Values estimated by a neural network.

ML-r2SCAN meta-GGA run on rhombohedral CrTiS3 (R-3) finished: K_0 = 96 GPa
ML-r2SCAN meta-GGA run on tetragonal ZnCaAl2Si2 (I-4m2) finished: K_0 = 68 GPa
ML-r²SCAN+U run on rhombohedral Na2MnFeO6 (R3) finished: K_0 = 94 GPa
ML-r2SCAN meta-GGA run on Sr2MgZn4Si3 (P-4m2) finished: K_0 = 65 GPa
ML-r2SCAN meta-GGA run on hexagonal BaLaZn15SbS19 (P6_3mc) finished: K_0 = 67 GPa
ML-r²SCAN+rVV10 run on tetragonal Pb3Bi2As (P4/mmm) finished: K_0 = 53 GPa
ML-r2SCAN meta-GGA run on rhombohedral Li3Cu7P4 (R3m) finished: K_0 = 95 GPa
ML-r2SCAN meta-GGA run on tetragonal TiNb2Al5 (I4/mmm) finished: K_0 = 134 GPa
ML-r2SCAN meta-GGA run on orthorhombic KTi3GeTe5 (Imm2) finished: K_0 = 37 GPa
ML-r2SCAN meta-GGA run on monoclinic Y2Pd3InGe4 (C2/m) finished: K_0 = 110 GPa
ML-r2SCAN meta-GGA run on tetragonal Sr2Ni3O4Cl2 (I4/mmm) finished: K_0 = 68 GPa
ML-r2SCAN meta-GGA run on Hf4Zr6Ti3BiRu8 (P-62m) finished: K_0 = 166 GPa
ML-r2SCAN meta-GGA run on orthorhombic Pd3Pb2Sb (Cmc2_1) finished: K_0 = 95 GPa
ML-r²SCAN+rVV10 run on Ca4Te3S (P-4m2) finished: K_0 = 30 GPa
ML-r2SCAN meta-GGA run on tetragonal Si3IrPt14 (I4_1/amd) finished: K_0 = 257 GPa
ML-r2SCAN meta-GGA run on orthorhombic LiSiAsTe (Pca2_1) finished: K_0 = 37 GPa